Properties predicted by machine learning for real and hypothetical materials (not calculations):

[ML-r²SCAN+rVV10 with HSE06 band edges] silver(111) coating on aluminum nitride (11−20) (wurtzite type): n-type Schottky barrier = 3.01 eV
[ML-r²SCAN+rVV10 with HSE06 band edges] indium(101) coating on scandium nitride (001) (rock salt type): n-type Schottky barrier = -0.38 eV
[ML-r²SCAN+rVV10 with HSE06 band edges] Au(111) on La-ended La2SiO5(010) (X1 oxyorthosilicate structure): n-type Schottky barrier = 3.36 eV
[ML-r²SCAN+rVV10 with HSE06 band edges] iron(110) coating on Sn-terminated calcium stannate (010) (orthorhombic perovskite type): n-type Schottky barrier = 1.05 eV
[ML-r²SCAN+rVV10 with HSE06 band edges] CuAu(101) coating on Sr-terminated strontium hafnate (010) (orthorhombic perovskite type): n-type Schottky barrier = 3.04 eV
[ML-r²SCAN+rVV10 with HSE06 band edges] sodium(110) coating on potassium chloride (001) (rock salt type): n-type Schottky barrier = 1.28 eV
[ML-r²SCAN+rVV10 with HSE06 band edges] RuAl(110) on BeAl2O4(101) (olivine structure): n-type Schottky barrier = 4.51 eV
[ML-r²SCAN+rVV10 with HSE06 band edges] CuPd(110) coating on sodium tantalate (120) (orthorhombic perovskite type): n-type Schottky barrier = 0.52 eV